Machine-learning estimates, not calculations

| Formula | Space group | System | Theory | Result |
|---|---|---|---|---|
| 4H-carborundum | - | Sc(Si)–Pt(Si) complex | ML-predicted DFT-HSE06 | binding energy E_b (positive if bound) for (Pt(Si)-Sc(Si))′ formed from Pt(Si)× + Sc(Si)′ 0.2 eV |
| wurtzite AlN | P63mc | As on N's site next to Ca on Al's site | ML-DFT-HSE06 | binding energy E_b (positive if bound) for (As(N)-Ca(Al))••• formed from As(N)•• + Ca(Al)• 2.43 eV |
| monoclinic hafnium(IV) oxide | P2₁/c | Kᵢ–Nb(Hf) complex | ML-estimated DFT-HSE06 | binding energy E_b (positive if bound) for neutral defects 1.57 eV |
| 3C-gallium monophosphide | - | Cuᵢ–Re(Ga) complex | ML-estimated DFT-HSE06 | binding energy E_b (positive if bound) for (Re(Ga)-Cuᵢ)•• formed from Re(Ga)• + Cuᵢ• -0.01 eV |
| β-Si3N4 | P63/m | B on Si's site next to a vacancy of Si | ML-DFT-HSE06 | binding energy E_b (positive if bound) for (B(Si)-V(Si))′′′′′ formed from B(Si)′ + V(Si)′′′′ -1.72 eV |
| wurtzite beryllium monoxide | P6₃mc | Hf(Be)–Ge(Be) complex | ML-DFT-HSE06 | binding energy E_b (positive if bound) for (Ge(Be)-Hf(Be))′′′ formed from Ge(Be)′′ + Hf(Be)′ 1.67 eV |
| α-quartz germanium(IV) oxide | - | Fᵢ–Zn(Ge) complex | ML-DFT-HSE06 | binding energy E_b (positive if bound) for neutral defects 1.01 eV |
| diamond cubic Si | Fd-3m | N on Si's site next to interstitial vanadium (V, which isn't a vacancy) | ML-DFT-HSE06 | binding energy E_b (positive if bound) for neutral defects 2.32 eV |